Machine-learning estimates, not calculations

wurtzite BeO, W substituting for Be next to Zn at a Be site / ML-HSE06 / reaction energy gain for W_Be(-1) + Zn_Be(0) → W_Be–Zn_Be(-1): 0.62 eV
bixbyite In2O3, Ti_In-Li_i pair / surrogate HSE06 / equilibrium binding energy at mid-gap: -0.24 eV
β-Ga2O3 in C2/m, complex of an As_Ga substitution and Br substituting for O / ML-HSE06 / energy gain upon As_Ga(0) + Br_O(+1) → As_Ga–Br_O(+1): 0.22 eV
silicon, complex of N on the Si site and a Mn interstitial / ML-predicted HSE06 / energy released by the reaction N_Si(-1) + Mn_i(+1) → N_Si–Mn_i(0): 2.25 eV
α-quartz SiO2, single C atom replacing O adjacent to one Cd atom in place of a host Si atom / surrogate HSE06 / pair binding energy (C_O(0) + Cd_Si(-2) → C_O–Cd_Si(-2)): 0.08 eV
Hf0.5Zr0.5O2 in hafnia's polar orthorhombic form, with Hf and Zr in alternate (001) planes, Al_Zr substitutional defect immediately neighbouring a vacancy left by a missing O atom / ML-HSE06 / reaction energy gain for Al_Zr(0) + v_O(+2) → Al_Zr–v_O(+2): 0.83 eV
SiGe, ordered as zinc blende (the real alloy is random), complex of an Al atom occupying a Si site and substitutional N on the Si sublattice / estimated HSE06 / binding energy of the -2 complex: -0.01 eV
monoclinic HfO2, complex of a single In atom replacing Hf and a single C interstitial at nearest-neighbour separation / surrogate HSE06 / energy released by the reaction In_Hf(-1) + C_i(+4) → In_Hf–C_i(+3): 1.46 eV